Rough figures, taken from calculations and perturbed at random.

We report the approximate DFT (r2SCAN) E_mig along [0 0 1] for Pd migration by the interstitial mechanism in GeO2 (P3121, α-quartz, charge +2) as about 0.61 eV.
With the approximate r2SCAN+rVV10 with HSE06 band edges functional, the barrier height for holes going from SrF2 to PbTiO3 for Fm-3m SrF2(110) on P4mm PbTiO3(100) works out to about -3.04 eV.
Property: change in electron Schottky barrier height; system: sample 23 of silicon contacted by amorphous Ti0.50Si0.50 with the Si atom at site 3 of plane 2 (adjacent to 2 Ti and 3 Si) replaced by Sn; approximate r2SCAN (VASP, relaxed) value: -0.15 eV.
In the case of Sn substituting for Ga or In at the In0.25Ga0.75As/GaAs(001) interface (1.56×10¹⁴ per cm²), the ΔE_seg (GaAs bulk → interface) from approximate hybrid DFT (HSE06) is about -0.12 eV.
Checked the approximate DFT (r2SCAN) dopant energy on the In sublattice deep inside InP, relative to the primary interface site for B substituting for Ga or In at the In0.5Ga0.5As/InP(001) interface (1.43×10¹⁴ per cm²) and got about 0.08 eV.
Approximate HSE06+SOC barrier height for electrons going from In0.25Al0.0625Ga0.6875Sb to In0.125Ga0.875As0.3125Sb0.6875 for the In0.25Al0.0625Ga0.6875Sb–In0.125Ga0.875As0.3125Sb0.6875 heterointerface on a (110) InAs substrate: -0.69 eV.
For the binding energy E_b (energy released on pairing) for neutral pair from neutral constituents of Mg on Al's site next to a vacancy of Al in wurtzite AlN (P63mc) (remark: Mg_Al–v_Al can rearrange into a lower defect; v_Al can rearrange into a lower defect), approximate hybrid DFT (HSE06) yields about 1.1 eV.
Note on B migration by the vacancy mechanism in Si (Fd-3m, diamond-cubic, on Si's site, paired with a vacancy of Si, charge -1, unpaired electrons: 2): highest transition-state energy among solute hops with approximate hybrid DFT (HSE06) is 2.39 eV.
With exchange and correlation described by approximate hybrid DFT (HSE06), the metastable trap level E_t − E_v (4+/3+) for a N(O)-B(Mg) pair in MgO (Fm-3m) (remark: B_Mg–N_O(+4) has rearranged away from the named sites; B_Mg–N_O(+4) may not be converged) is about 1.27 eV.
Approximate r2SCAN+rVV10 W_sep for Fm-3m PbTe(100) on Ibam Ba2ZnBi2(010): about 0.5 J m⁻².
Approximate hybrid DFT (HSE06) predicts the trap level E_t − E_v (2-/3-) for a Vac(N) center in beta-Si3N4 to be 5.7 eV.
What does approximate hybrid DFT (HSE06) give for the binding energy E_b (energy released on pairing) for neutral pair from neutral constituents of a H(i)-B(C) pair in 4H-SiC (P63mc)? 3.94 eV.
